Machine-learning estimates

glassy Se₀.₈₂Ge₀.₁₈ / ML-r2SCAN meta-GGA (remark: a learned potential made the glass) / static dielectric constant 7.8
amorphous Ti81Ge11In8 oxide / ML-r2SCAN meta-GGA (remark: a learned potential made the glass) / static dielectric constant 25.6
amorphous Hf56Te44 oxide / ML-r2SCAN meta-GGA (remark: a learned potential made the glass) / static dielectric constant 17.2
glassy lanthanum aluminum oxynitride (La₀.₈₂Al₀.₁₈O₁.₀₅₄N₀.₂₉₇) / ML-r2SCAN meta-GGA (remark: a learned potential made the glass) / static dielectric constant 25.8
a-B21.8Al12.7Si5.1O57.4N3 / ML-r2SCAN meta-GGA (remark: a learned potential made the glass) / static dielectric constant 4.80
glassy Te₀.₄₄Ta₀.₂₆As₀.₂₅Se₀.₀₅ / ML-r2SCAN meta-GGA (remark: a learned potential made the glass) / static dielectric constant 20.7
glassy hafnium barium magnesium oxynitride (Hf₀.₅₁Ba₀.₃Mg₀.₁₉O₀.₃₉₉N₀.₇₄₁) / ML-r2SCAN meta-GGA (remark: a learned potential made the glass) / static dielectric constant 17.9
a-Mg21.3Sr8.3La7.8Ta6.1O56.5 / ML-r2SCAN meta-GGA (remark: a learned potential made the glass) / static dielectric constant 15.8
amorphous Si90Zn10 oxynitride with 13% N / ML-r2SCAN meta-GGA (remark: a learned potential made the glass) / static dielectric constant 4.86
amorphous Hf78Al22 oxide / ML-r2SCAN meta-GGA (remark: a learned potential made the glass) / static dielectric constant 17.1
glassy Zr₀.₃₈Nb₀.₃₅La₀.₂₇O₂.₀₄ / ML-r2SCAN meta-GGA (remark: a learned potential made the glass) / static dielectric constant 23.5
glassy Hf₀.₅₆Si₀.₂₄B₀.₂O₁.₉ / ML-r2SCAN meta-GGA (remark: a learned potential made the glass) / static dielectric constant 11.0
glassy Zr₀.₄₉Pb₀.₃₁Ta₀.₁₁Hf₀.₀₉O₁.₇₅ / ML-r2SCAN meta-GGA (remark: a learned potential made the glass) / static dielectric constant 22.6
glassy silicon yttrium aluminum oxynitride (Si₀.₇₅Y₀.₁₆Al₀.₀₉O₁.₁₄₁N₀.₄₈₉) / ML-r2SCAN meta-GGA (remark: a learned potential made the glass) / static dielectric constant 7.9
glassy Al₀.₆₆Zn₀.₃₄O₁.₃₃ / ML-r2SCAN meta-GGA (remark: a learned potential made the glass) / static dielectric constant 9.6
glassy Lu₀.₇₇Hf₀.₂₃Ox / ML-r2SCAN meta-GGA (remark: a learned potential made the glass) / static dielectric constant 16.2
glassy Si₀.₆₄Sr₀.₃₁P₀.₀₅O₁.₇₂ / ML-r2SCAN meta-GGA (remark: a learned potential made the glass) / static dielectric constant 6.96
a-Hf23.6Zn8.1Ga5.2O63.1 / ML-r2SCAN meta-GGA (remark: a learned potential made the glass) / static dielectric constant 17.4
amorphous In67As33 oxide / ML-r2SCAN meta-GGA (remark: a learned potential made the glass) / static dielectric constant 13.8
glassy zirconium titanium oxynitride (Zr₀.₅₈Ti₀.₄₂O₀.₈₃₉N₀.₇₇₄) / ML-r2SCAN meta-GGA (remark: a learned potential made the glass) / static dielectric constant 31.9
glassy SiZrHfTiOx (Si:Zr:Hf:Ti = 41:32:17:10) / ML-r2SCAN meta-GGA (remark: a learned potential made the glass) / static dielectric constant 11.8
glassy HfTiZrOx (Hf:Ti:Zr = 50:26:24) / ML-r2SCAN meta-GGA (remark: a learned potential made the glass) / static dielectric constant 22.4
glassy Ge₀.₃₃S₀.₂₉Se₀.₂As₀.₁₈ / ML-r2SCAN meta-GGA (remark: a learned potential made the glass) / static dielectric constant 11.6
glassy Ge₀.₈₃Pb₀.₁₇Ox / ML-r2SCAN meta-GGA (remark: a learned potential made the glass) / static dielectric constant 8.4